Estimated by a model fitted to DFT

formula & functional & remark & ideal work of separation [J/m2] \\
\hline
CuZn(110) on Sc2Si2O7(110) (thortveitite structure) & ML-r²SCAN+rVV10 & this method failed a lab check: a work of adhesion's change between two substrates & 0.73 \\
cubic YPd₃(110)/rhombohedral Bi(0001) interface & ML-r²SCAN+rVV10 & - & 1.82 \\
tetragonal BaTiO₃(100)/tetragonal Zn₃P₂(001) interface & ML-r²SCAN+rVV10 & - & 0.97 \\
P63/mmc Ti2AlN(0001) on P63/mmc WS2(0001) & ML-r²SCAN+rVV10 & this method failed a lab check: work of separation & 1.77 \\
orthorhombic ZrSi(001)/cubic SrTe(100) interface & ML-r²SCAN+rVV10 & this method failed a lab check: work of separation & 1.02 \\
trigonal Ni₂In₃(01-11)/tetragonal HgCdTe₂(001) [zincblende (100)] interface & ML-r²SCAN+rVV10 & this method failed a lab check: work of separation & 0.93 \\
hexagonal MoC(11-20)/rhombohedral RbHoSe₂(10-14) interface & ML-r²SCAN+rVV10 & this method failed a lab check: work of separation & 1.11 \\
orthorhombic OsAs₂(101)/cubic SrS(100) interface & ML-r²SCAN+rVV10 & - & 0.77 \\